Machine-learning estimates, not calculations

At the estimated r²SCAN+rVV10 level, tetragonal MnAl(001) on top of cubic Ti₃InN(100) shows a work of separation of 3.57 J/m².
At the estimated r²SCAN+rVV10 level, cubic SiC₂N₄(100) on top of cubic Ca₃PN(100) shows a work of separation of 1.1 J/m².
According to estimated r²SCAN+rVV10, P6/mmm TaB2(10-11) on Pm-3m Cu3Au(110) has a work of separation of 2.79 J/m².
At the estimated r²SCAN+rVV10 level, trigonal CuScS₂(112̄0) on top of cubic NbRuSb(100) shows a work of separation of 1.88 J/m².
At the estimated r²SCAN+rVV10 level, cubic C(111) on top of cubic KBr(110) shows a work of separation of 0.32 J/m².
At the estimated r²SCAN+rVV10 level, cubic HfIr₃(111) on top of 4H SiC(112̄0) (remark: this method failed a lab check: work of separation) shows a work of separation of 4.3 J/m².
At the estimated r²SCAN+rVV10 level, hexagonal CaAgP(101̄0) on top of cubic BaSnO₃(100) shows a work of separation of 2.15 J/m².
According to estimated r²SCAN+rVV10, P4/mmm MnPt(110) on P63/m Si3N4(10-10) (remark: this method failed a lab check: work of separation) has a work of separation of 2.6 J/m².
At the estimated r²SCAN+rVV10 level, cubic LaPd₃(100) on top of cubic Rh(100) shows a work of separation of 4.14 J/m².
According to estimated r²SCAN+rVV10, Fm-3m NbC(100) on I4/mmm Sr4As2O(101) (remark: this method failed a lab check: work of separation) has a work of separation of 0.84 J/m².
At the estimated r²SCAN+rVV10 level, orthorhombic Sr₂SnS₄(010) on top of cubic ZnAl₂S₄(110) shows a work of separation of 0.79 J/m².
At the estimated r²SCAN+rVV10 level, cubic CoAl(110) on top of cubic AlP(110) (remark: this method failed a lab check: work of separation) shows a work of separation of 2.17 J/m².
At the estimated r²SCAN+rVV10 level, cubic RuAl(110) on top of SiO₂(001) (P4₁2₁2) (remark: this method failed a lab check: work of separation) shows a work of separation of 1.78 J/m².
At the estimated r²SCAN+rVV10 level, cubic TaRuSb(110) on top of cubic MgO(100) shows a work of separation of 0.86 J/m².
According to estimated r²SCAN+rVV10, Ca(111) on a TiO2-terminated cubic perovskite-structured SrTiO₃(001) substrate (remark: this method failed a lab check: a work of adhesion's change between two substrates) has a work of separation of 2.44 J/m².
According to estimated r²SCAN+rVV10, tetragonal CoSn₂(101) on top of cubic NbC(100) has a work of separation of 1.41 J/m².